GaAsP (31.25% P)/GaSb heterostructure on GaSb(001)
functional: ML-HSE06 + SOC
remark: this method failed a lab check
conduction-band edge of GaSb above that of GaAs0.6875P0.3125: 0.7 eV